Surrogate-model predictions

With estimated r2SCAN+rVV10, we obtain for B2 YAg(100) on C15 LuIr2(110) an interfacial work of separation of 4.5 J m⁻². With estimated r2SCAN+rVV10, we obtain for cubic BaTe(100) on orthorhombic Sc2S3(001) an interfacial work of separation of 0.8 J m⁻².